* Au₉Pd₃In (C2/m): ML-r²SCAN resistivity times mean free path 13.5 ×10⁻¹⁶ Ω m²
* Cu5Cl (Cm): ML-r²SCAN absorption of a small sphere in water (400 to 700 nm) 21.7 μm²/μm³
* Ni₂Sr₃Sb₄ (C2/m): ML-r²SCAN+rVV10 interband ε2 (1.5 eV) 15.2
* Cu₂SeS (P6₃mc): ML-r²SCAN mean sound speed 1.91 km/s
* SrSiO₃ (P1̄), Hᵢ, under the most favorable growth conditions for the defect: ML-r²SCAN with HSE06 band edges (remark: further charges may be stable) formation energy with Fermi level at valence band top (charge +1) -2.02 eV
* Pt₈Hf₃ (C2/m): ML-r²SCAN reflectance (633 nm) 52.3 %
* WRh₂O₆ (P4₂/mnm): ML-r²SCAN shifted to the HSE06 gap onset of direct absorption at 10 per μm 2.37 eV
* Ag₂CaSrF₆ (P2₁/c), at 300 kelvin: ML-r²SCAN tunnelling percent of conductivity 43.3
* CdCaRb₂C₆S₆N₆ (P2₁): ML-r²SCAN electron polaron binding 125 meV
* ZrPrCl₇ (Pc): ML-r²SCAN+rVV10 (remark: 4f moments left out) net moment 0.000 μB per atom
* Sb₂O₉Se₂ (P4₁2₁2): ML-r²SCAN shifted to the HSE06 gap efficiency of an ideal solar cell 0.5 μm thick by direct absorption 0.0 %
* Mn₁₁ZnO₁₆ (Cmcm): ML-r²SCAN+U gap slope with pressure -10 meV/GPa
* PtAuAl (Amm2): ML-r²SCAN sunlight absorbed by an opaque piece 36.8 %
* Ag₁₀Re₃TeC₄ (Cm): ML-r²SCAN density 10.2 g/cm³
* C₁₂H₈CdN₄O₂ (P2₁/c): ML-r²SCAN+rVV10 distance to the next valence band 0.000 eV
* cubic ScS(100)/cubic ZnSe₂(100): ML-r²SCAN+rVV10 interface dipole -1.77 eV